Compound	Symmetry	Case	Theory	Remark	Result
interface of InGaAs (In fraction 0.5) with In0.5Al0.5As0.75P0.25, pseudomorphic on In0.625Al0.375As(001)	-	-	ML-HSE06 + SOC	this method failed a lab check	hole barrier from the first layer into the second 0.32 eV
GaSb(110) contacted by PdGe	-	-	ML-r2SCAN meta-GGA	-	interface energy 0.54 J/m²
cubic AlAs(100)/tetragonal BaS3(100) interface	-	-	ML-r²SCAN+rVV10 with HSE06 band edges	-	valence offset (film less substrate) 0.34 eV
Ti9Te16	P2/m, No. 10	(001) surface plane	ML-r²SCAN+rVV10	-	work function 4.71 eV
a-Si0.42B0.35La0.23O1.71	-	-	ML-r2SCAN meta-GGA	a learned potential made the glass	static dielectric constant 8.1
Li9Mn20V6Si10	P3, No. 143	-	ML-r²SCAN, quasi-harmonic to first order	-	mean linear thermal expansion at 300 K by r2SCAN 14.3 10⁻⁶/K
Zn in Ni at 900 K	-	-	ML-r2SCAN meta-GGA	-	free energy of segregation to grain boundaries -0.17 eV
B19Co11Fe50Mo20 metallic glass	-	-	ML-r2SCAN meta-GGA	a learned potential made the glass; the modulus is about 15% above a fully relaxed glass's	Young's modulus 176 GPa
Lu9Zr10N20	I4/mmm	-	ML-HSE06 hybrid DFT	-	predicted band gap 0.00 eV
β-PbF2(110)/rhombohedral RbSmS2(10-14) interface	-	-	ML-r²SCAN+rVV10 with HSE06 band edges	4f levels left out	valence offset (film less substrate) -2.21 eV
KRbCaHfSe4	P2/m, No. 10	T/K = 300	ML-r²SCAN+rVV10	-	isotopically pure lattice thermal conductivity 1.92 W/(m K)
TbTaO4 (terbium tantalate)	C2/c, No. 15	nitrogen atom occupying an oxygen lattice site	ML-HSE06 hybrid DFT	further charges may be stable; 4f levels left out	transition level above valence band (0/-1) 1.92 eV
ScZn6Pd3Ru	Pm, No. 6	-	ML-r2SCAN meta-GGA	-	predicted band gap 0.00 eV
Cs2Na2TeSe2O9	P-1, No. 2	interstitial sodium	ML-DD-RSH-CAM	further charges may be stable	transition level above valence band (+1/0) 5.50 eV
amorphous Sn52As36Ga12 oxide	-	-	ML-r²SCAN+rVV10	a learned potential made the glass	Young's modulus 94 GPa
Ir impurity in Ti at T = 600 K	-	-	ML-r2SCAN meta-GGA	-	free energy of segregation to grain boundaries -0.53 eV
a-Al0.53Ta0.26La0.12Si0.09O1.805	-	-	an ML model of a learned potential	-	density 4.92 g/cm³
film of a-Al0.5Y0.5O0.6N0.6 on 1L MoS2	-	-	ML-r²SCAN with hybrid band edges	a learned potential made the glass; this method failed a lab check	electron barrier 2.37 eV
Cs2AgGaBr6	Fm-3m, No. 225	(311) surface plane	ML-r2SCAN meta-GGA	-	ionization energy 6.17 eV
Na2Zr3O7	P2_1/m, No. 11	(100) surface plane	ML-r2SCAN meta-GGA	-	ionization energy 5.21 eV
interface of ZnCdSe (Zn fraction 0.25) with AlGaAs (Al fraction 0.8125), pseudomorphic on In0.1875Al0.1875Ga0.625As(110)	-	-	ML-HSE06 + SOC	this method failed a lab check	electron barrier from the first layer into the second 0.86 eV
Ca5Sb2Se2	Cmce, No. 64	-	ML-HSE06 hybrid DFT	-	predicted band gap 1.31 eV
interface of In0.6875Al0.3125As0.75P0.25 with CdMgS (Cd fraction 0.5625), pseudomorphic on InP(001)	-	-	ML-HSE06 + SOC	this method failed a lab check	electron barrier from the first layer into the second 0.10 eV
Mg19Ge	P4/mmm, No. 123	(115) surface plane	ML-r2SCAN meta-GGA	-	work function 3.77 eV